Estimated by a model fitted to DFT

When a film of niobium triselenide (001) (P21/m) on copper(110) (Fm-3m) is calculated with estimated r2SCAN+rVV10, the separation work is 1.66 J/m².
When a film of dititanium nitride (210) (P42/mnm) on thulium(0001) (P63/mmc) is calculated with estimated r2SCAN+rVV10, the separation work is 3.22 J/m².